C222_1 Y3TaO7 (100) on top of P6_3/mmc MoTe2 (0001) / ML-r2SCAN+rVV10 with HSE06 band edges / valence band lineup (Y3TaO7 measured from MoTe2) -0.88 eV
Ca7CuRu16O40 in Cmcm, neutral O vacancy (V_O), O-rich / ML-r²SCAN / defect formation enthalpy ΔHf 3.19 eV
TiW2O8 in P-3m1 / ML-HSE06 / electronic dielectric constant 3.93
Ca2ZnMoO6 in C2/m / ML-HSE06 / predicted energy band gap 3.54 eV
Sr2Bi3SbO5 in P2_1/m / ML-r2SCAN+rVV10 / effective mass of a hole (m*h) 0.55 m0
LiCuBeAl2S5 in P2_1 / ML-HSE06 / predicted energy band gap 4.05 eV
CaY3Pt2 in Pmc21 / ML-r²SCAN / B0 67 GPa
ScPtBi in P4/nmm, neutral Pt vacancy, Pt-rich / ML-r²SCAN / defect formation enthalpy ΔHf 1.28 eV
LaAgO3 in Pnma / ML-r²SCAN / electron effective mass 1.77 m0
amorphous Fe69Pb20Al11 oxynitride with 18% N / ML-r2SCAN+rVV10 (remark: a learned potential made the glass) / elastic modulus (E) 75 GPa
Al0.52La0.39Ti0.09O1.545 glass / ML-r2SCAN with HSE06's shift (remark: a learned potential made the glass; this method failed a lab check) / predicted Tauc optical gap 4.78 eV
SrZr3GaSbPt3O17 in Pmm2 / ML-r²SCAN / E_form -2.18 eV atom⁻¹
Mn solute in W at 600 K / ML-r²SCAN / free energy of solute segregation to grain boundaries -0.65 eV
Rh (111) coating on ZnTiO3 (10−14) / ML-r2SCAN+rVV10 (remark: this method failed a lab check) / work of interfacial separation per unit area 1.50 J m⁻²
Zr0.66Nb0.19Ti0.1Te0.05O2.095 glass / ML-r2SCAN+rVV10 (remark: a learned potential made the glass) / energy of formation ΔEf -3.35 eV atom⁻¹
ordered SiSe0.5S1.5 in P222_1 / ML-HSE06 / predicted energy band gap 3.47 eV